{"formula": "Pd1 Rh6 S1", "sg": "P-6m2, hexagonal", "xc": "ML-r²SCAN", "imaginary part of the dielectric constant due to interband transitions at 2 eV": 29}